Estimated by a model fitted to DFT

ML-r2SCAN+rVV10 run on trigonal PtSe2 (0001)/orthorhombic TiGe2 (010) finished: ideal work of separation (W_sep) = 0.6 J m-2
ML-r2SCAN+rVV10 run on 413 MAX phase AlTi4N3 (0001)/orthorhombic PdSi (101) finished: ideal work of separation (W_sep) = 4.1 J m-2
ML-r2SCAN+rVV10 run on orthorhombic BaBr2 (100)/trirutile Bi2MgO6 (100) finished: ideal work of separation (W_sep) = 0.7 J m-2
ML-r2SCAN+rVV10 run on trigonal ZrSe2 (0001)/rhombohedral AlF3 (10-11) finished: ideal work of separation (W_sep) = 0.1 J m-2
ML-r2SCAN+rVV10 run on hexagonal Sm (0001)/Td-WTe2 (001) finished: ideal work of separation (W_sep) = 1.7 J m-2
ML-r2SCAN+rVV10 run on trigonal Ti2O (0001)/rhombohedral InSe (0001) (remark: this method failed a lab check: work of separation) finished: ideal work of separation (W_sep) = 2.3 J m-2
ML-r2SCAN+rVV10 run on P42/nmc HfO2(001) on P2/c InTaO4(010) finished: ideal work of separation (W_sep) = 2.1 J m-2
ML-r2SCAN+rVV10 run on body-centered tetragonal In (110)/fergusonite GdNbO4 (010) (remark: this method failed a lab check: work of separation) finished: ideal work of separation (W_sep) = 0.4 J m-2